Surrogate-model predictions for possibly hypothetical materials.

Calculations on Al_Zn in Zn4Se3S (#215) with ML-r²SCAN with HSE06 band edges (remark: further charges may be stable) yield a (1+/0) charge transition level above the VBM of 2.56 eV.

With ML-r2SCAN, we obtain for amorphous SiO2/HfO2 with a mixed-oxide dipole layer (50% Dy, 50% Lu) (remark: a learned potential made the glass; this method failed a lab check; the HfO2 is largely crystalline) a ΔV_th of -0.309 V.

With ML-r²SCAN with HSE06 band edges, we obtain for a ScRu contact on β-Ga2O3(100) (remark: this method failed a lab check) an n-SBH of 0.04 eV.

With ML-r2SCAN, we obtain for Ru53As (#155) a bulk modulus of 336 GPa.

With ML-r2SCAN, we obtain for amorphous SiO2/HfO2 with an oxide layer of 75% Gd and 25% Pb (remark: a learned potential made the glass; this method failed a lab check; the HfO2 is largely crystalline) a ΔV_th of -0.594 V.

With ML-r2SCAN, we obtain for the (110) Hf2Mg2B3SbO12 surface (#115) an IP of 6.09 eV.

With ML-r²SCAN+rVV10, we obtain for ZnInSbTe (Cc) (remark: without LO-TO splitting) a top zone-centre optical mode of 197 cm⁻¹.

Calculations on a Sc5Si3 contact on N-terminated diamond(100) with ML-r2SCAN yield an interfacial energy γ of 1.35 J/m^2.